At the ML-r2SCAN level, amorphous Co65Fe14Y9B12 (at.%) (remark: a learned potential made the glass) shows an average distance between bonded atoms of 2.55 Å. According to ML-r²SCAN+U, La2 Mn2 O7 in Fd-3m has a valence-band separation Ev1 − Ev2 within the VBM spin channel of 0.00 eV.